ML estimates for possibly hypothetical materials (not calculations):

| formula | theory | remark | W_sep [J m⁻²] |
|---|---|---|---|
| YSF(10-10) grown on RbYS2(10-14), fit 2 | ML-r2SCAN+rVV10 | this method failed a lab check | 0.58 |
| R-3m LiCoO2(10-14) on P21/m TiS3(001), fit 2 | ML-r2SCAN+rVV10 | this method failed a lab check | 0.53 |